# Surrogate-model predictions for real and hypothetical materials (not simulated directly)

Formula  Symmetry  System  Method  Result
La2Te3  C2/m  temperature: 300  ML-r2SCAN+rVV10  isotopically pure average lattice thermal conductivity at room temperature (r2SCAN, BTE) 1.71 W/(m K)
CdMg2O3  Immm, No. 71  at 300 K  ML-r2SCAN  phonon thermal conductivity of the isotopically pure crystal 10.2 W/(m K)
BaRh(PO4)2  C2/m  at 300 K  ML-r2SCAN  phonon thermal conductivity of the isotopically pure crystal 2.37 W/(m K)
Hf5Ca2N8  Cc, No. 9  -  ML-r2SCAN  isotopically pure average lattice thermal conductivity at room temperature (r2SCAN, BTE) 5.8 W/(m K)
CdTbKTe3  Cmcm, No. 63  -  ML-r2SCAN+rVV10  isotopically pure average lattice thermal conductivity at room temperature (r2SCAN, BTE) 0.98 W/(m K)
RbGdZnTe3  Cmcm  at 300 K  ML-r2SCAN+rVV10  phonon thermal conductivity of the isotopically pure crystal 1.05 W/(m K)
YBa2VO6  R3  at 300 K  ML-r2SCAN+U  phonon thermal conductivity of the isotopically pure crystal 2.04 W/(m K)
InCs3I4  Im-3m, No. 229  at 300 K  ML-r2SCAN+rVV10  phonon thermal conductivity of the isotopically pure crystal 0.40 W/(m K)